In3Sb2Te (No. 71) by ML-r²SCAN, quasi-harmonic to first order => r²SCAN orientation-averaged coefficient of linear thermal expansion at 300 K 16.4 10⁻⁶/K
B4LaTi6 (No. 191) by ML-r²SCAN, quasi-harmonic to first order => r²SCAN orientation-averaged coefficient of linear thermal expansion at 300 K 7.1 10⁻⁶/K
Cu2Fe2Se3Te (No. 5) by ML-r²SCAN => orientation-averaged linear expansion coefficient α(300 K) 9.2 10⁻⁶/K
SrLi2V2Si5O15 (F222) by ML-r²SCAN => orientation-averaged linear expansion coefficient α(300 K) 6.8 10⁻⁶/K
Y8InSe4 (I4/m) by ML-r²SCAN, quasi-harmonic to first order => r²SCAN orientation-averaged coefficient of linear thermal expansion at 300 K 10.7 10⁻⁶/K
F2La2LiO8ScSi2 (No. 4) by ML-r²SCAN, quasi-harmonic to first order => r²SCAN orientation-averaged coefficient of linear thermal expansion at 300 K 8.9 10⁻⁶/K
calcium cyanate (No. 161) by ML-r²SCAN => orientation-averaged linear expansion coefficient α(300 K) 14.5 10⁻⁶/K
Cs2PbSe2S (C2/m) by ML-r²SCAN+rVV10, quasi-harmonic to first order => r²SCAN orientation-averaged coefficient of linear thermal expansion at 300 K 29.1 10⁻⁶/K
yttrium oxide fluoride (No. 14) by ML-r²SCAN => orientation-averaged linear expansion coefficient α(300 K) 8.2 10⁻⁶/K
GaIn4Sn (No. 12) by ML-r²SCAN, quasi-harmonic to first order => r²SCAN orientation-averaged coefficient of linear thermal expansion at 300 K 22.6 10⁻⁶/K
Ca2Mg6Nb4W9O32 (P4/mmm) by ML-r²SCAN => orientation-averaged linear expansion coefficient α(300 K) 4.5 10⁻⁶/K
Al6Cu2LaY3 (No. 191) by ML-r²SCAN, quasi-harmonic to first order => r²SCAN orientation-averaged coefficient of linear thermal expansion at 300 K 11.9 10⁻⁶/K